ML-r²SCAN gives Zr2FeRhIr2Ga2 [P-4m2] a formation energy of -0.72 eV per atom.
ML-r²SCAN+rVV10 gives C20H40CoP4O12 [P-1] a formation energy of -0.52 eV per atom.
ML-r²SCAN+rVV10 gives Co2Y3La3TeS4 [P6_3/mmc] a formation energy of -1.70 eV per atom.
ML-r²SCAN gives PtGa2ZnN4 [I-4] a formation energy of -0.15 eV per atom.
ML-r²SCAN gives La4Sb3H3 [I-43d] a formation energy of -1.14 eV per atom.
ML-HSE06 predicts that Np2Sr3O8 [I4_1/a] has a formation energy of -3.18 eV per atom.
ML-r²SCAN predicts that Al8VSi2Tc4 [P-1] has a formation energy of -0.44 eV per atom.
ML-r²SCAN gives Ti2Fe3In4 [Cmce] a formation energy of -0.01 eV per atom.